formula	space group	method	result
Ba$_{6}$RhNi	No. 148	ML-r²SCAN	Drude plasma frequency 1.88 eV
UCr$_{2}$Mo$_{8}$P$_{7}$	No. 60	ML-r²SCAN	Drude plasma frequency 1.70 eV
ZrV$_{5}$Mo$_{6}$	No. 156	ML-r2SCAN, from the Fermi surface	direction-averaged plasma frequency 5.36 eV
CaCrS3	Pnma	ML-r2SCAN, from the Fermi surface	direction-averaged plasma frequency 1.56 eV